ML-r2SCAN+rVV10 predicts that AlOI (Pca21) has an electron mass (along c) of 0.4 m_e. ML-r2SCAN+rVV10 predicts that Ni2Al2Te5 (P-3m1) has an electron mass (along c) of 2.8 m_e. ML-r2SCAN+rVV10 gives Si12H14MnCl4N2 (P31c, trigonal) an electron mass (along c) of 4 m_e. ML-r2SCAN predicts that Cu6Te4P2Se3S (Pmn2_1, orthorhombic) has an electron mass (along c) of 0.6 m_e. ML-r2SCAN+rVV10 predicts that CsKThBr6 (Imm2, orthorhombic) has an electron mass (along c) of 25 m_e. ML-r2SCAN gives Cs2Na3InO4 (P-1, triclinic) an electron mass (along c) of 0.4 m_e. ML-r2SCAN predicts that RbVWO6 (P-31c) has an electron mass (along c) of 23 m_e. ML-r2SCAN predicts that BeSiAsP (I2_12_12_1, orthorhombic) has an electron mass (along c) of 0.4 m_e. ML-r2SCAN predicts that SrB5O7F3 (Pc) has an electron mass (along c) of 0.5 m_e. ML-r2SCAN+rVV10 gives C9H4N2O4Sb (P21/c) an electron mass (along c) of 6 m_e. ML-r2SCAN gives Ba3Hf2GeO9 (P-3m1, trigonal) an electron mass (along c) of 0.7 m_e. ML-r2SCAN+U predicts that MgMnF4 (Cmmm, orthorhombic) has an electron mass (along c) of 0.5 m_e. ML-r2SCAN gives Tb4MoAuO8 (P2_1/c, monoclinic) an electron mass (along c) of 1.7 m_e. ML-r2SCAN predicts that KNiIO6 (P312) has an electron mass (along c) of 12 m_e. ML-r2SCAN gives Ra2TcO4 (I4/mmm) an electron mass (along c) of 3 m_e. ML-r2SCAN gives Mg2CrGa3Te2O12 (C2/c, monoclinic) an electron mass (along c) of 0.9 m_e.